To the reader: each result here is what a machine-learned model estimates the named functional would give, not a calculation or measurement. Some random noise has been added.

The ML-estimated r2SCAN prediction for the segregation energy (negative when the best interface site is more stable than a site inside the semiconductor) of Al substituting for Si located at the Si(110)/Pd2Ga boundary (remark: an idealized interface) is -1.66 eV.
What does ML-estimated HSE06 give for the total association energy (energy released when the vacancy and all dopants come together, all species neutral) of the NSi3V complex in Ge? about 1.6 eV.
Method: ML-estimated HSE06; property: cumulative binding energy; structure: the vacancy-dopant cluster Al2S2V in Ge (Fd-3m) (remark: all defects neutral); value: about 5.0 eV.
Our ML-estimated r2SCAN estimate of the relaxed work of adhesion for an overlayer of Au(001) on CrB-type VB(111) with 11.4 atoms of F per square nanometre at the buried interface (remark: not checked against measurements) is 0.0 J/m2.
In the ML-estimated r2SCAN description of TiN(001) deposited over a sheet density of 4.1e14 Ti atoms per cm² on B-ended aluminium diboride-type MgB2(0001) (remark: not checked against measurements), the relaxed work of adhesion is about 1.4 J/m².
In this work, the work of separation for Ag(111) on PdCoO2(01-12) (delafossite structure) with Mn at a dose of 7.0e14 cm^-2 trapped beneath the film (remark: not checked against measurements) at the ML-estimated r2SCAN level is 1.9 J/m2.
Next is Al substituting for Ge located at the Ge(111)/Sn boundary (remark: an idealized interface), where ML-estimated r2SCAN puts the interface segregation energy (referenced to the dopant inside the semiconductor, negative if the best interface site attracts it) at -0.2 eV.
The ML-estimated HSE06 association energy (energy released on pairing, with all species neutral) for a defect pair in SiGe, ordered as zinc blende (the real alloy is random) with Sr on the Ge sublattice next to Ga substituting for Si is 0.8 eV.
We consider one W atom in an interstitial position at the interface that Si(001) forms with Sn (white tin) (remark: an idealized interface), for which the ML-estimated r2SCAN segregation energy (final minus initial energy as the dopant leaves the semiconductor interior for the best interface site) is about -1.08 eV.
For reference, the ML-estimated HSE06 defect-pair binding energy for SiC (P63mc) with S on the C sublattice sitting right next to Mo at a site normally held by Si (remark: all defects neutral) is about 2.92 eV.
